{"compound": "cubic LaY3O6", "space_group": "Ia-3, cubic", "system": "chlorine in an interstitial position", "method": "ML-r²SCAN, against HSE06's band edges", "deepest defect transition level, from the nearer of the VBM and CBM [eV]": 1.57}
{"compound": "Sr2YPd3In4", "space_group": "P-4m2", "method": "ML-DFT (r2SCAN)", "imaginary part of the interband dielectric function at 0.75 eV": 44.7}
{"compound": "MgPd5P", "space_group": "P4/mmm", "method": "ML-DFT (r2SCAN)", "Young's modulus E [GPa]": 166}
{"compound": "monoclinic B11H9WO4", "space_group": "P21, monoclinic", "method": "ML-r²SCAN+rVV10 shifted to the HSE06 gap", "optical birefringence at 589 nm": 0.27}